Surrogate-model predictions

Within estimated HSE06, Li on Ce's site next to Si on Ce's site in ceria (CeO2) in Fm-3m (remark: shallow levels aren't counted) is found to have a transition level below conduction band (0/-1) of 2.42 eV.

Within surrogate HSE06, substitutional Te on the N site as a nearest neighbour of N at a site normally held by O in orthorhombic Si2N2O (remark: shallow levels aren't counted) is found to have a transition level below conduction band (+2/+1) of 5.7 eV.